Surrogate-model predictions

When S migration by the interstitial mechanism in GeO2 in P3121 (α-quartz, charge -2) is calculated with ML-estimated r²SCAN, the migration barrier is 0.51 eV.
When vacancy-assisted diffusion of substitutional zirconium on tantalum sites in rock-salt tantalum carbide in No. 225 is calculated with surrogate r²SCAN, the migration barrier is 4.93 eV.
When Ga on Si's site next to interstitial N in 4H-SiC in P63mc is calculated with estimated HSE (remark: shallow levels aren't counted), the ε(+2/+1) − Ev is 0.11 eV.
We ran ML-predicted HSE on Cr(i) diffusion in cuprite cuprous oxide in No. 224 (net charge 0) and found that its migration barrier is 0.73 eV.
We ran ML-predicted HSE on a complex of a strontium atom occupying a gallium lattice site and an oxygen interstitial in monoclinic gallium oxide (remark: shallow levels aren't counted) and found that its ε(+1/0) − Ev is 0.84 eV.
We ran surrogate HSE on a complex of an iron atom occupying an aluminum lattice site and an oxygen interstitial in alpha-alumina in No. 167 and found that its Eb for Fermi level at the valence band maximum (> 0 is attractive) is -0.64 eV.
We ran estimated HSE on a complex of a substitutional gallium dopant and a substitutional antimony dopant in alpha-germanium and found that its Eb for neutral defects (> 0 is attractive) is 1.19 eV.
When a vacancy of O next to interstitial Co in monoclinic HfO2 in P21/c is calculated with ML-predicted HSE, the Eb for (V(O)–Co(i))••••• from V(O)•• + Co(i)••• (> 0 is attractive) is -1.01 eV.